Estimates for ideal, clean interfaces

According to ML-predicted r²SCAN+rVV10, Fd-3m Fe3O4(100)/Pm-3m ScAl3(110) has a work of separation of 2.52 J/m².
According to ML-predicted r²SCAN+rVV10, P2/c YTaO4(001)/R-3c Al2O3(11-23) has a work of separation of 1.57 J/m².
At the ML-predicted r²SCAN+rVV10 level, I4/m Nb5Te4(100)/R-3m B(01-12) (remark: this method failed a lab check: work of separation) shows a work of separation of 1.99 J/m².
At the ML-predicted r²SCAN+rVV10 level, R-3m TlSbTe2(01-12) on Pmn21 Cu2MgSiSe4(010) shows a work of separation of 0.28 J/m².